## Ti3MoC4 (space group No. 65)
ML-DFT-r2SCAN results
interband ε_2 averaged over 800–2500 nm: 21.3

## Nb2Ni3Ga (space group No. 51)
ML-DFT-r2SCAN results
interband ε_2 averaged over 800–2500 nm: 51.5

## Y3Sb2Ge (space group I4/mmm)
ML-r2SCAN+rVV10 results
interband ε_2 averaged over 800–2500 nm: 16.2

## MgZrSn (space group No. 62)
ML-DFT-r2SCAN results
interband ε_2 averaged over 800–2500 nm: 29.8

## Ca5Ti2Sn (space group No. 127)
ML-DFT-r2SCAN results
interband ε_2 averaged over 800–2500 nm: 26.2

## In6Ga3Sb5 (space group Immm)
ML-r2SCAN+rVV10 results
interband ε_2 averaged over 800–2500 nm: 80.4

## BaAuSn2 (space group Cmcm)
ML-DFT-r2SCAN results
interband ε_2 averaged over 800–2500 nm: 22.3

## Ba2Si3Ir6Ru2 (space group Pm-3m)
ML-DFT-r2SCAN results
interband ε_2 averaged over 800–2500 nm: 34.0

## Sc2Ni9In (space group Cmmm)
ML-DFT-r2SCAN results
interband ε_2 averaged over 800–2500 nm: 53.2

## IrFe4Pt (space group F-43m)
ML-DFT-r2SCAN results
interband ε_2 averaged over 800–2500 nm: 40.9

## Ru3PtGa4 (space group R-3m)
ML-DFT-r2SCAN results
interband ε_2 averaged over 800–2500 nm: 14.5

## Ca4Pd4Si3 (space group C2/c)
ML-DFT-r2SCAN results
interband ε_2 averaged over 800–2500 nm: 32.6

## CaGa3Cu16Au12 (space group No. 1)
ML-DFT-r2SCAN results
interband ε_2 averaged over 800–2500 nm: 54.9

## In15Al4Ge (space group P4/mmm)
ML-DFT-r2SCAN results
interband ε_2 averaged over 800–2500 nm: 79.3

## Mo2RhCo (space group No. 38)
ML-DFT-r2SCAN results
interband ε_2 averaged over 800–2500 nm: 59.4

## La2CuNi4Sn3 (space group No. 115)
ML-DFT-r2SCAN results
interband ε_2 averaged over 800–2500 nm: 29.8

## HfPbBi (space group No. 70)
ML-DFT-r2SCAN results
interband ε_2 averaged over 800–2500 nm: 39.9

## Ba8La2In3Ag3Ge5 (space group No. 12)
ML-DFT-r2SCAN results
interband ε_2 averaged over 800–2500 nm: 18.1

## Y2Al2Ga3Sb (space group No. 8)
ML-DFT-r2SCAN results
interband ε_2 averaged over 800–2500 nm: 48.7

## AuBi4 (space group No. 88)
ML-r2SCAN+rVV10 results
interband ε_2 averaged over 800–2500 nm: 67.7

## TiNi6In2 (space group No. 12)
ML-DFT-r2SCAN results
interband ε_2 averaged over 800–2500 nm: 47.7

## YMgAlGa2Au (space group No. 63)
ML-DFT-r2SCAN results
interband ε_2 averaged over 800–2500 nm: 38.6

## IrMnAuSi (space group No. 216)
ML-DFT-r2SCAN results
interband ε_2 averaged over 800–2500 nm: 24.5

## La2Zr2Ga3Pd3Ru2 (space group No. 21)
ML-DFT-r2SCAN results
interband ε_2 averaged over 800–2500 nm: 32.9